# Learned estimates of DFT results for materials that may not exist

- triclinic LiSc₂S₆ [P-1, #2]: ML-r2SCAN+rVV10 electron DOS mass mde 1.89 m_0
- orthorhombic CsAuBrCl [Cmcm, #63]: ML-r2SCAN+rVV10 electron DOS mass mde 0.65 m_0
- monoclinic BeCu₂Sn₇Te₃As₂Se₅ [Cm, #8]: ML-HSE06+SOC electron DOS mass mde 0.49 m_0
- rhombohedral Al₆IrO₁₂ [R-3, #148]: ML-r2SCAN meta-GGA electron DOS mass mde 11.2 m_0
- monoclinic KVO₂F₂ [P2₁/m, #11]: ML-r2SCAN meta-GGA electron DOS mass mde 9.0 m_0
- SrCa2PN [P4/mmm]: ML-r2SCAN meta-GGA electron DOS mass mde 0.41 m_0
- rhombohedral Y₂H₄S [R-3m, #166]: ML-r2SCAN meta-GGA electron DOS mass mde 1.91 m_0
- triclinic P₆H₆C₆NO₃ [P-1, #2]: ML-r2SCAN+rVV10 electron DOS mass mde 4.2 m_0